Neural-network predictions for possibly hypothetical materials (not simulated directly):

With ML-r2SCAN meta-GGA, we obtain for TlAg₂LaS₄ [No. 40] (temperature: 300) a mean κ_lat at 300 K with no phonon–isotope scattering (r2SCAN phonon BTE) of 0.6 W/m·K. With ML-r2SCAN meta-GGA, we obtain for Na₃Sc₆Ge₂RuO₁₈ [No. 15] (T = 300 K) an isotope-pure lattice thermal conductivity (LTC) of 2.9 W/m·K. Calculations on Bi₃SbSe₄S₄ [No. 8] with ML-r2SCAN meta-GGA yield a mean κ_lat at 300 K with no phonon–isotope scattering (r2SCAN phonon BTE) of 1.3 W/m·K. Calculations on Na2Ta2FeS5 [P213] (at 300 K) with ML-r2SCAN meta-GGA yield an isotope-pure lattice thermal conductivity (LTC) of 1.6 W/m·K. With ML-r2SCAN meta-GGA, we obtain for Ba2InNpS6 [Pc] (temperature: 300) a mean κ_lat at 300 K with no phonon–isotope scattering (r2SCAN phonon BTE) of 0.8 W/m·K. Calculations on K₂PbS₂ [No. 14] (T = 300 K) with ML-r²SCAN+rVV10 yield an isotope-pure lattice thermal conductivity (LTC) of 0.7 W/m·K. With ML-r²SCAN+U, we obtain for Li₅U₃Pa₃Al₂O₂₂ [No. 65] (T = 300 K) an isotope-pure lattice thermal conductivity (LTC) of 4 W/m·K. With ML-r²SCAN+rVV10, we obtain for K₂ZnSiSe₄ [No. 31] a mean κ_lat at 300 K with no phonon–isotope scattering (r2SCAN phonon BTE) of 0.8 W/m·K.